Machine-learning estimates, not calculations

Calculations on the H-Be pair (H_i–Be_Al) in α-Al2O3 [R-3c, #167] with surrogate HSE yield a binding energy (positive if they attract) (Be_Al(0) + H_i(+1) → Be_Al–H_i(+1)) of 0.68 eV.

With surrogate HSE, we obtain for P on O's site next to S on O's site in rutile SnO2 [P42/mnm] a binding energy (positive if they attract) (Fermi level at the valence band's top) of -3.91 eV.

Calculations on the P-Cl pair (P_Si–Cl_C) in 3C-SiC [F-43m, #216] with ML-estimated HSE yield a binding energy (positive if they attract) (Cl_C(+1) + P_Si(+1) → Cl_C–P_Si(+2)) of 0.6 eV.

Calculations on the N-Y pair (N_i–Y_Zr) in HfZrO4 [Pc, #7] (compositionally ordered alloy) with ML-predicted HSE yield a binding energy (positive if they attract) (Fermi level at the conduction band's bottom) of 0.01 eV.

Calculations on the O-N pair (O_Zr–N_O) in monoclinic ZrO2 [P2_1/c, #14] with estimated HSE yield a binding energy (positive if they attract) (N_O(-1) + O_Zr(-4) → N_O–O_Zr(-5)) of -0.24 eV.

With ML-predicted HSE, we obtain for the Te-C pair (Te_Se–C_Se) in 2H-WSe2 [P6_3/mmc, #194] a binding energy (positive if they attract) (between neutral defects) of 0.23 eV.

With estimated HSE, we obtain for the Mg-As pair (Mg_Ge–As_Ge) in argutite (GeO2) a binding energy (positive if they attract) (between neutral defects) of 3.71 eV.

Calculations on the Fe-O pair (Fe_i–O_As) in zinc blende GaAs [F-43m, #216] with ML-predicted HSE yield a binding energy (positive if they attract) (O_As(0) + Fe_i(0) → O_As–Fe_i(0)) of 0.81 eV.

With estimated HSE, we obtain for the N-Cr pair (N_i–Cr_i) in zinc blende ZnSe [F-43m, #216] a binding energy (positive if they attract) (Fermi level at the valence band's top) of 0.24 eV.

With ML-HSE, we obtain for P on In's site next to interstitial Fe in bixbyite In2O3 [Ia-3] a binding energy (positive if they attract) (P_In(+1) + Fe_i(+1) → P_In–Fe_i(+2)) of 1.05 eV.

With surrogate HSE, we obtain for the Cd-Ca pair (Cd_Ga–Ca_Ga) in zinc blende GaP a binding energy (positive if they attract) (Ca_Ga(-1) + Cd_Ga(-1) + h⁺ → Ca_Ga–Cd_Ga(-1)) of 0 eV.

With surrogate HSE, we obtain for the Na-Na pair (Na_i–Na_i) in cubic BAs a binding energy (positive if they attract) (Fermi level at the valence band's top) of -0.3 eV.